| formula | functional | remark | result |
|---|---|---|---|
| junction between Al<sub>0.625</sub>Ga<sub>0.375</sub>As<sub>0.3125</sub>P<sub>0.6875</sub> and In<sub>0.375</sub>Al<sub>0.5625</sub>Ga<sub>0.0625</sub>As, (110) orientation, at the in-plane lattice constant of GaAs | ML-HSE06+SOC | this method failed a lab check | conduction band offset of In<sub>0.375</sub>Al<sub>0.5625</sub>Ga<sub>0.0625</sub>As with respect to Al<sub>0.625</sub>Ga<sub>0.375</sub>As<sub>0.3125</sub>P<sub>0.6875</sub> 0.02 eV |
| junction between Ge<sub>0.90625</sub>Sn<sub>0.09375</sub> and Al<sub>0.625</sub>Ga<sub>0.375</sub>As, (001) orientation, at the in-plane lattice constant of In<sub>0.0625</sub>Ga<sub>0.9375</sub>As | ML-HSE06+SOC | this method failed a lab check | conduction band offset of Al<sub>0.625</sub>Ga<sub>0.375</sub>As with respect to Ge<sub>0.90625</sub>Sn<sub>0.09375</sub> 0.33 eV |
| junction between AlAs<sub>0.875</sub>P<sub>0.125</sub> and In<sub>0.4375</sub>Al<sub>0.125</sub>Ga<sub>0.4375</sub>P, (001) orientation, at the in-plane lattice constant of GaAs | ML-HSE06+SOC | this method failed a lab check | conduction band offset of In<sub>0.4375</sub>Al<sub>0.125</sub>Ga<sub>0.4375</sub>P with respect to AlAs<sub>0.875</sub>P<sub>0.125</sub> 0.21 eV |
| junction between AlP<sub>0.6875</sub>Sb<sub>0.3125</sub> and In<sub>0.1875</sub>Ga<sub>0.8125</sub>P, (001) orientation, at the in-plane lattice constant of AlAs<sub>0.75</sub>Sb<sub>0.25</sub> | ML-HSE06+SOC | this method failed a lab check | conduction band offset of In<sub>0.1875</sub>Ga<sub>0.8125</sub>P with respect to AlP<sub>0.6875</sub>Sb<sub>0.3125</sub> 0.13 eV |
| junction between Al<sub>0.6875</sub>Ga<sub>0.3125</sub>P<sub>0.625</sub>Sb<sub>0.375</sub> and Al<sub>0.3125</sub>Ga<sub>0.6875</sub>As<sub>0.875</sub>Sb<sub>0.125</sub>, (001) orientation, at the in-plane lattice constant of GaAs | ML-HSE06+SOC | this method failed a lab check | conduction band offset of Al<sub>0.3125</sub>Ga<sub>0.6875</sub>As<sub>0.875</sub>Sb<sub>0.125</sub> with respect to Al<sub>0.6875</sub>Ga<sub>0.3125</sub>P<sub>0.625</sub>Sb<sub>0.375</sub> 0.13 eV |
| junction between Hg<sub>0.1875</sub>Cd<sub>0.125</sub>Mg<sub>0.6875</sub>S and Si, (001) orientation, at the in-plane lattice constant of Ge | ML-HSE06+SOC | this method failed a lab check | conduction band offset of Si with respect to Hg<sub>0.1875</sub>Cd<sub>0.125</sub>Mg<sub>0.6875</sub>S -0.37 eV |
| junction between Ge and In<sub>0.0625</sub>Al<sub>0.75</sub>Ga<sub>0.1875</sub>As, (001) orientation, at the in-plane lattice constant of In<sub>0.375</sub>Al<sub>0.625</sub>As | ML-HSE06+SOC | this method failed a lab check | conduction band offset of In<sub>0.0625</sub>Al<sub>0.75</sub>Ga<sub>0.1875</sub>As with respect to Ge 0.41 eV |
| junction between InAs<sub>0.5</sub>P<sub>0.5</sub> and Al<sub>0.1875</sub>Ga<sub>0.8125</sub>Sb, (001) orientation, at the in-plane lattice constant of GaSb | ML-HSE06+SOC | this method failed a lab check | conduction band offset of Al<sub>0.1875</sub>Ga<sub>0.8125</sub>Sb with respect to InAs<sub>0.5</sub>P<sub>0.5</sub> 0.80 eV |